Machine-learning estimates, not calculations

Calculations on Bi migration by the interstitial mechanism in HfO2 (P21/c) (monoclinic, charge +1) with ML-HSE yield a migration barrier of 2.16 eV.